Values estimated by a neural network for known or invented materials.

When the VRh/SiGe (110) interface is calculated with ML-r²SCAN with HSE06 band edges (remark: this method failed a lab check), the electron injection barrier is 0.7 eV.